Learned estimates of DFT results for known or invented materials (not calculations)

[ML-HSE06] Sr10As3P3F2 (R3m, no. 160): ε_∞ = 6.54
[ML-HSE06] Zn16TcSi15O48 (P1): ε_∞ = 2.95
[ML-r2SCAN] RbSbO2 (C2/c, no. 15): ε_∞ = 3.40
[ML-HSE06] barium gallium manganese sulfide (BaGa2MnS5) (I4/mcm, no. 140): ε_∞ = 5.24
[ML-HSE06] (NO2)2(S3O10) (Cc, no. 9): ε_∞ = 2.41
[ML-r2SCAN] Mg5Cd12ZnSe6S12 (Cm, no. 8): ion-clamped dielectric constant (r²SCAN) = 5.15
[ML-HSE06] NaGaOS (Cmcm, no. 63): ε_∞ = 3.64
[ML-HSE06] MoO2Br2·H2O (Pmn2_1, no. 31): ε_∞ = 3.81